# ML estimates for materials that may not exist

ML-r²SCAN+rVV10 with HSE06 band edges predicts that a Re(0001) coating on BaO-ended cubic perovskite-type BaZrO3(001) has a Schottky barrier Φn of 1.52 eV.
ML-r²SCAN+rVV10 with HSE06 band edges predicts that Zn(0001) on KBr(110) (rock salt structure) has a Schottky barrier Φn of 2.50 eV.
ML-r²SCAN+rVV10 with HSE06 band edges gives Pd(111) on WO3(−101) (monoclinic tungsten trioxide structure) a Schottky barrier Φn of 0.11 eV.
ML-r²SCAN+rVV10 with HSE06 band edges gives a Na(110) coating on BaO-ended cubic perovskite-type BaTiO3(001) a Schottky barrier Φn of 0.34 eV.
ML-r²SCAN+rVV10 with HSE06 band edges gives a Cu(001) coating on orthorhombic perovskite-type LaInO3(100) a Schottky barrier Φn of 1.48 eV.
ML-r²SCAN+rVV10 with HSE06 band edges gives a Pt(001) coating on β-NaFeO2-type LiGaO2(100) a Schottky barrier Φn of 2.23 eV.
ML-r²SCAN+rVV10 with HSE06 band edges predicts that Cd(0001) on Bi2O3(010) (bismite structure) has a Schottky barrier Φn of 1.03 eV.
ML-r²SCAN+rVV10 with HSE06 band edges predicts that a Pt3Sn(111) coating on rutile-type SnO2(101) has a Schottky barrier Φn of 0.33 eV.
ML-r²SCAN+rVV10 with HSE06 band edges gives Os(0001) on ZnO(10−10) (wurtzite structure) a Schottky barrier Φn of 0.28 eV.
ML-r²SCAN+rVV10 with HSE06 band edges predicts that a Mg(0001) coating on lithium niobate-type LiTaO3(10−10) has a Schottky barrier Φn of 0.51 eV.
ML-r²SCAN+rVV10 with HSE06 band edges gives an In(101) coating on cubic perovskite-type KTaO3(110) a Schottky barrier Φn of -0.57 eV.
ML-r²SCAN+rVV10 with HSE06 band edges predicts that a Ce(001) coating on rock salt-type NaF(110) has a Schottky barrier Φn of 1.51 eV.
ML-r²SCAN+rVV10 with HSE06 band edges gives a Pb(111) coating on rock salt-type BaO(110) a Schottky barrier Φn of 0.63 eV.
ML-r²SCAN+rVV10 with HSE06 band edges predicts that TiAl(101) on SnO(001) (litharge structure) has a Schottky barrier Φn of -0.25 eV.
ML-r²SCAN+rVV10 with HSE06 band edges gives Sb(0001) on CaTiO3(001) (orthorhombic perovskite structure) a Schottky barrier Φn of 0.86 eV.
ML-r²SCAN+rVV10 with HSE06 band edges predicts that a Hf(0001) coating on Sr-ended orthorhombic perovskite-type SrZrO3(101) has a Schottky barrier Φn of 0.74 eV.
ML-r²SCAN+rVV10 with HSE06 band edges predicts that Mo(110) on Sn-ended SrSnO3(010) (orthorhombic perovskite structure) has a Schottky barrier Φn of 0.22 eV.
ML-r²SCAN+rVV10 with HSE06 band edges predicts that a Sb(0001) coating on orthorhombic perovskite-type LaScO3(010) has a Schottky barrier Φn of 2.94 eV.
ML-r²SCAN+rVV10 with HSE06 band edges gives an Ag(111) coating on rutile-type MgF2(110) a Schottky barrier Φn of 2.78 eV.
ML-r²SCAN+rVV10 with HSE06 band edges gives a Fe(110) coating on ilmenite-type MgTiO3(0001) a Schottky barrier Φn of 1.05 eV.
ML-r²SCAN+rVV10 with HSE06 band edges predicts that Pt(111) on Ti-ended CaTiO3(010) (orthorhombic perovskite structure) has a Schottky barrier Φn of 1.11 eV.
ML-r²SCAN+rVV10 with HSE06 band edges gives a V(110) coating on rock salt-type LiCl(001) a Schottky barrier Φn of 2.76 eV.
ML-r²SCAN+rVV10 with HSE06 band edges predicts that V(110) on LaAlO3(10−10) (rhombohedral perovskite structure) has a Schottky barrier Φn of 1.37 eV.
ML-r²SCAN+rVV10 with HSE06 band edges predicts that a Sc(0001) coating on orthorhombic perovskite-type LaScO3(100) has a Schottky barrier Φn of 1.14 eV.
ML-r²SCAN+rVV10 with HSE06 band edges predicts that a Fe(110) coating on pseudobrookite-type Ta3N5(110) has a Schottky barrier Φn of 0.33 eV.
ML-r²SCAN+rVV10 with HSE06 band edges predicts that a Pt3Sn(111) coating on Li-ended γ-LiAlO2-type LiAlO2(101) has a Schottky barrier Φn of 3.29 eV.
ML-r²SCAN+rVV10 with HSE06 band edges predicts that a Hf(0001) coating on γ-LiAlO2-type LiAlO2(100) has a Schottky barrier Φn of 1.78 eV.
ML-r²SCAN+rVV10 with HSE06 band edges predicts that a Ta(110) coating on wurtzite-type GaN(11−20) has a Schottky barrier Φn of 0.89 eV.
ML-r²SCAN+rVV10 with HSE06 band edges predicts that Bi(0001) on LaAlO3(11−20) (rhombohedral perovskite structure) has a Schottky barrier Φn of 1.85 eV.
ML-r²SCAN+rVV10 with HSE06 band edges predicts that a CuZn(110) coating on zircon-type YPO4(100) has a Schottky barrier Φn of 3.56 eV.
ML-r²SCAN+rVV10 with HSE06 band edges gives a Re(0001) coating on HfO2(001) (tetragonal zirconia type) a Schottky barrier Φn of 2.01 eV.
ML-r²SCAN+rVV10 with HSE06 band edges gives La(111) on LiCl(001) (rock salt structure) a Schottky barrier Φn of 2.51 eV.